MgRhZr4 (space group I422)
functional: ML-r²SCAN
reflectivity (633 nm): 61 %

AuCrSi4 (space group P21/c)
functional: ML-r²SCAN
E(lowest non-FM order) − E(FM): -12 meV per magnetic atom

Au6LaSi2 (space group P4/mmm)
functional: ML-r²SCAN
imaginary part of the interband dielectric function at 0.75 eV: 44

Rh3VSc2 (space group P-1)
functional: ML-r²SCAN
quasi-static Q_LSPR (−ε_1/ε_2) at 633 nm: 0.1

Pr2Pd3AuSn4 (space group P41)
functional: ML-r²SCAN
remark: 4f levels left out
estimated fundamental gap including spin–orbit effects: 0.0 eV

Zn2NI (space group Pna2_1)
functional: ML-r²SCAN
r2SCAN-calculated gap in the absence of spin-orbit effects: 2.4 eV

Cd2Ga4TeP4O (space group P2)
functional: ML-r²SCAN
Fröhlich α (holes): 0.5

Mo2MgN4H2 (space group P-3m1)
functional: ML-r²SCAN+rVV10
largest phonon band gap: 1931 1/cm

ordered Zr0.75Hf0.25Ge (space group I4/mmm)
functional: ML-r²SCAN
ρλ product along the best axis: 24 ×10⁻¹⁶ Ω m²

Sn2Cu4S5 (space group R-3m)
functional: ML-r²SCAN+D4
DOS at the Fermi level: 0.53 per eV per atom

Co2Ni7Y3 (space group P6_3/mmc)
functional: ML-r²SCAN
cohesive energy of the solid: 4.8 eV atom⁻¹

IrCuLa2O8 (space group Cmmm)
functional: ML-r²SCAN
specific heat c_v at 298 K: 0.36 J/(g K)

Au4CuGd (space group Pbam)
functional: ML-r²SCAN
minimum unscreened plasma energy over polarizations: 3.9 eV

PbLa2N (space group P4/nmm)
functional: ML-r²SCAN
minimum unscreened plasma energy over polarizations: 1.7 eV

Tl2PuCl6 (space group R-3)
functional: ML-r²SCAN+rVV10
spacing between the uppermost valence band and the next one of like spin: 0.07 eV

Rh3Zn8Ti7Ca2 (space group R3m)
functional: ML-r²SCAN
elastic tensor component C11: 181 GPa